crystal; space group; theory; result
Ag3Sn; #59; ML-r2SCAN; plasma energy in r2SCAN 6.54 eV
ZrRu2RhGa; #123; ML-r2SCAN; plasma frequency 4.65 eV